Approximate values from a learned model for possibly hypothetical materials (not calculations).

Calculations on the orthorhombic antiperovskite Ba$_{3}$GeO(001) surface (from the bulk band edges) with ML-HSE06 hybrid DFT yield an E$_{vac}$ − E$_{VBM}$ of 1.77 eV.